# ML estimates for known or invented materials

[ML-DFT (r2SCAN)] Cs2F6GaLi (space group Pbca): mean electron mass = 0.55 electron masses
[ML-DFT (r2SCAN)] F6GaKZn (space group Imma): mean electron mass = 0.54 electron masses
[ML-r2SCAN+rVV10] ClPo (space group C2/m): mean electron mass = 0.244 electron masses
[ML-r2SCAN+rVV10] (H3O)CdCl3 (space group Pnma): mean electron mass = 0.43 electron masses
[ML-r2SCAN, without spin-orbit coupling, over all directions] Al2Au3CuGa2Se8 (space group P-4): mean electron mass = 0.111 electron masses
[ML-r2SCAN+U+rVV10] AlCl12Mo2Np (space group C2): mean electron mass = 31 electron masses
[ML-r2SCAN+U+rVV10] Cl8Cu2KTi (space group P-1): mean electron mass = 8.7 electron masses
[ML-DFT (r2SCAN)] O4SeW (space group Pnma): mean electron mass = 1.10 electron masses
[ML-r2SCAN+rVV10] GaISe (space group I41/a): mean electron mass = 0.55 electron masses
[ML-DFT (r2SCAN)] Cs2H9Re (space group R-3c): mean electron mass = 2.70 electron masses
[ML-r2SCAN+rVV10] CaGa4Se7 (space group Pmn21): mean electron mass = 0.35 electron masses
[ML-r2SCAN+U] Ce(CO3)F (cerium fluorocarbonate) (space group P-62c): mean electron mass = 47 electron masses
[ML-DFT (r2SCAN)] Ag2TiV2S6 (space group C2/m): mean electron mass = 2.62 electron masses
[ML-DFT (r2SCAN)] NbO4Rh (space group Pnc2): mean electron mass = 1.79 electron masses
[ML-r2SCAN+rVV10] C15H11BrO (space group P-1): mean electron mass = 5.9 electron masses
[ML-DFT (r2SCAN)] CeO12Rb2W3 (space group R-3m): mean electron mass = 6.3 electron masses